Ba6Zr3Au (10-10) surface (space group P-31m)
functional: an ML model of the study of adsorption in HSE06+D4 (starting from r²SCAN's structures)
HSE06-D4 E_ad of S: -3.38 eV

Ni2In5TiTa3 (111) surface (space group Cm)
functional: ML-RPBE
DFT (RPBE) adsorption energy for H*: -0.68 eV

zinc blende Sn0.5Si0.5 (110) surface
functional: an ML model of the study of adsorption in HSE06 (starting from r²SCAN's structures)
E_ad of O using HSE06: -0.65 eV

Zn6La2Ge3 (11-21) surface (space group P-62m)
functional: an ML model of the study of adsorption in HSE06+D4 (starting from r²SCAN's structures)
CO adsorption energy (HSE06+D4): -1.01 eV